Machine-learning estimates, not calculations

We ran ML-predicted r2SCAN+rVV10 on the Cmcm TaB(111)/P63mc InN(10-10) interface (remark: this method failed a lab check: work of separation) and found that its work of separation W_sep is 3.2 J/m2.